Wherever a method is named below, the value is a machine-learned estimate of what it would give, not a calculation or measurement. Some random noise has been added.

The interfacial segregation energy (energy at the preferred interface site, taking the semiconductor interior as zero) obtained with ML-predicted DFT (r2SCAN) for the Cr_i defect at the buried interface of Ir-covered Si(110) (remark: an idealized interface) is -1.6 eV.
This section concerns a single B interstitial at an interface site in the La/Si(100) stack (remark: an idealized interface), whose interfacial dopant segregation energy in ML-predicted DFT (r2SCAN) is -3.9 eV.
For the dopant segregation energy of an interstitial Mo atom at the interface between NbGe2 and Si(110) (remark: an idealized interface), ML-predicted DFT (r2SCAN) yields about -2.7 eV.
For an extra Pd atom between lattice sites sitting between the PtPb4 film and the Ge(111) surface (remark: an idealized interface), ML-predicted DFT (r2SCAN) gives the best-site segregation energy (interface minus semiconductor interior) as about -1.66 eV.
Here the solute segregation energy (energy with the dopant at its preferred interface site less that with it in the semiconductor) for the Ti2Cu3/Si(110) heterointerface hosting a substitutional Sn atom (remark: an idealized interface) is given by ML-predicted DFT (r2SCAN) as -0.4 eV.
In this work, the segregation energy (dopant energy at the best interface site minus that inside the semiconductor) for S on a host lattice site at the interface of V4As3 (relaxed from COD 1527137) on Si(111) (remark: an idealized interface) at the ML-predicted DFT (r2SCAN) level is -2.33 eV.
Using ML-predicted DFT (r2SCAN), we find that the interface segregation energy for one In atom in place of a host Si atom at the interface between ScGe and SiGe(100) (remark: an idealized interface) is -1.14 eV.
When N at a site normally held by Si at the a-HfO2/Si(100) interface (remark: an idealized interface; a learned potential made the glass) is treated with ML-predicted DFT (r2SCAN), the solute segregation energy (energy with the dopant at its preferred interface site less that with it in the semiconductor) is about -1.7 eV.
For the solute segregation energy (energy with the dopant at its preferred interface site less that with it in the semiconductor) for an interface between Yb3Si5 and Ge(100) containing one Te atom in place of a host Ge atom (remark: an idealized interface), the ML-predicted DFT (r2SCAN) value is about -3.0 eV.
System: a single C atom replacing Si at the interface that SiGe(100) forms with Lu (remark: an idealized interface); functional: ML-predicted DFT (r2SCAN); segregation energy (dopant energy at the best interface site minus that inside the semiconductor): -1.2 eV.
Property: segregation energy per atom (most stable interface position minus a position inside the semiconductor); system: As occupying one Si site sitting between the Zn film and the Si(110) surface (remark: an idealized interface); ML-predicted DFT (r2SCAN) value: -0.82 eV.
Next is Zn occupying one Si site sitting between the a-Y0.8Ta0.2O1.7 film and the SiGe3(001) surface (remark: an idealized interface; a learned potential made the glass), where ML-predicted DFT (r2SCAN) puts the segregation energy per atom (most stable interface position minus a position inside the semiconductor) at -0.4 eV.
The predicted energy of segregation (dopant at the optimal interface site minus dopant in the semiconductor) for the Mg/Si(100) interface with B substituting for Si (remark: an idealized interface), using ML-predicted DFT (r2SCAN), is -0.2 eV.
Modelling an interface between Sb and Si(110) containing the In-on-Si substitution (remark: an idealized interface) with ML-predicted DFT (r2SCAN), one finds that the interface segregation energy is -0.87 eV.
In this work, the energy of segregation (dopant at the optimal interface site minus dopant in the semiconductor) for an interstitial Cu atom where Ti meets Si(110) (remark: an idealized interface) at the ML-predicted DFT (r2SCAN) level is -1.1 eV.
Density functional theory with ML-predicted DFT (r2SCAN) puts the segregation energy per atom (most stable interface position minus a position inside the semiconductor) for an interstitial Pd atom at the interface between ScZn12 and Si(111) (remark: an idealized interface) at -1.5 eV.
